Machine-learning estimates, not calculations

formula, symmetry, case, functional, migration barrier [eV]
O2Zr, "P42/nmc, no. 137", "diffusion of interstitial Pt, tetragonal, charge state +1", ML-predicted HSE06, 1.35
MgO, Fm-3m, "Fe migration by the interstitial mechanism, rock-salt, charge +1", ML-predicted HSE06, 0.22
La2O3, P-3m1, "Co migration by the interstitial mechanism, hexagonal, charge -1", ML-estimated HSE06, 0.95
HfSiO4, I41/amd, "Fe migration by the interstitial mechanism, zircon-type, charge +4", ML-predicted r2SCAN, 0.87
BeO, "P63mc, no. 186", "v_O-mediated C_O diffusion, wurtzite, charge state 0", estimated r2SCAN, 3.18
OSn, "P4/nmm, no. 129", "v_O-mediated S_O diffusion, tetragonal, charge state 0", estimated r2SCAN, 2
CSi, "F-43m, no. 216", "v_C-mediated Bi_C diffusion, 3C, charge state +2", ML-estimated r2SCAN, 6.91
Cu2O, "Pn-3m, no. 224", "diffusion of interstitial Ta, cuprite, charge state +3", ML-r2SCAN, 0.8
Al2O3, R-3c, "C migration by the vacancy mechanism, corundum, on O's site, paired with a vacancy of O, charge +2", estimated HSE06, 2.58
BN, "P63/mmc, no. 194", "diffusion of interstitial Cd, hexagonal, charge state 0", ML-HSE06, 0.08
O3Sc2, "Ia-3, no. 206", "diffusion of interstitial Zr, bixbyite, charge state +4", surrogate r2SCAN, 2.31
InP, "F-43m, no. 216", "diffusion of interstitial Hf, zinc-blende, charge state +1", surrogate r2SCAN, 1.51